{"compound": "Na2Mg(SeO4)2·2H2O", "space_group": "P-1", "method": "ML-r2SCAN", "m_e* [m_0]": 0.55}
{"compound": "LiAlSiO4", "space_group": "I-4", "method": "ML-r2SCAN", "effective mass of holes [m_0]": 6.6}
{"compound": "In0.3125Ga0.6875As0.375Sb0.625–AlGaSb (6.25% Al) heterointerface, coherently strained to (001)-oriented InP", "method": "ML-HSE06 with spin–orbit coupling", "remark": "this method failed a lab check", "hole barrier from In0.3125Ga0.6875As0.375Sb0.625 into Al0.0625Ga0.9375Sb [eV]": -0.18}
{"compound": "non-crystalline La0.81Si0.12Zr0.07O1.595", "method": "ML-r²SCAN+rVV10", "remark": "a learned potential made the glass", "modulus of elasticity [GPa]": 82}
{"compound": "Ca3Ti3Ga4Sn2O19", "space_group": "P21", "method": "ML-r²SCAN+rVV10", "bulk modulus [GPa]": 134}
{"compound": "AlGaSb (25% Al)–AlAsSb (81.25% Sb) heterointerface, coherently strained to (001)-oriented InAs", "method": "ML-HSE06 with spin–orbit coupling", "remark": "this method failed a lab check", "hole barrier from Al0.25Ga0.75Sb into AlAs0.1875Sb0.8125 [eV]": 0.45}
{"compound": "La20BiRhO36", "space_group": "Fdd2", "system": "temperature: 300", "method": "ML-r2SCAN", "mean κ_lat at 300 K with no phonon–isotope scattering (r2SCAN phonon BTE) [W/(m·K)]": 2.47}
{"compound": "1T-TaSe2/monolayer arsenene", "method": "ML-r²SCAN+rVV10 with HSE06 band edges", "remark": "this method failed a lab check", "Φ_Bn [eV]": 1.26}
{"compound": "Cr4CoIr3", "space_group": "I4/mmm", "method": "ML-HSE06", "predicted E_gap [eV]": 0.00}
{"compound": "CaIrWO6", "space_group": "P-31c", "method": "ML-HSE06", "optical dielectric constant": 5.29}
{"compound": "Ge(111) grown on SrY2S4(100) [Pnma]", "method": "ML-r²SCAN+rVV10 with HSE06 band edges", "hole barrier from Ge into SrY2S4 [eV]": 1.84}
{"compound": "Na2Pb(OH)6", "space_group": "R-3", "method": "ML-r2SCAN", "optical dielectric constant": 2.91}
{"compound": "Co(0001)–rutile-structured SiO2(110) interface", "method": "ML-r²SCAN+rVV10 with HSE06 band edges", "Φ_Bn [eV]": 3.74}
{"compound": "InAlP (62.5% In)–Zn0.8125Mg0.1875S0.1875Se0.8125 heterointerface, coherently strained to (001)-oriented GaAs", "method": "ML-HSE06 with spin–orbit coupling", "remark": "this method failed a lab check", "electron barrier from In0.625Al0.375P into Zn0.8125Mg0.1875S0.1875Se0.8125 [eV]": -0.19}
{"compound": "NbRhPdGe", "space_group": "P21/c", "method": "ML-r2SCAN", "E_f [eV/atom]": -0.51}
{"compound": "CaCu2S2", "space_group": "R3", "system": "(0001) surface, from the bulk band edges", "method": "ML-HSE06", "ionization energy [eV]": 5.42}
{"compound": "Hg5Zr3F22", "space_group": "P21212", "method": "ML-r2SCAN", "E_f [eV/atom]": -2.83}
{"compound": "SrLaInO4", "space_group": "Pca21", "system": "In-on-La antisite, at the chemical potential limit most favorable to the defect", "method": "ML-r²SCAN with HSE06 band edges", "remark": "further charges may be stable", "formation energy (E_F = E_g/2) [eV]": 0.88}
{"compound": "HfMo4N5", "space_group": "Im-3m", "method": "ML-r²SCAN, quasi-harmonic to first order", "r²SCAN orientation-averaged coefficient of linear thermal expansion at 300 K [ppm/°C]": 6.8}
{"compound": "MgBeGeO4", "space_group": "Pnma", "system": "missing O atom", "method": "ML-HSE06", "remark": "further charges may be stable", "(−1/0) thermodynamic transition level above the valence band edge [eV]": 5.72}
{"compound": "non-crystalline Zn0.5Al0.3Ga0.2O1.25", "method": "ML-r2SCAN", "remark": "a learned potential made the glass", "low-frequency dielectric constant": 10.7}
{"compound": "non-crystalline YSiMgOxNy (Y:Si:Mg = 57:29:14, O:N = 60:40)", "method": "ML-r2SCAN", "remark": "a learned potential made the glass", "formation energy E_f [eV/atom]": -2.60}
{"compound": "non-crystalline Si0.63Sr0.37O1.63", "method": "ML-HSE06", "remark": "a learned potential made the glass", "predicted E_g (with band tails) [eV]": 5.38}
{"compound": "CuPd(110)–LiGaO2(010) interface", "method": "ML-r²SCAN+rVV10 with HSE06 band edges", "Φ_Bn [eV]": 1.99}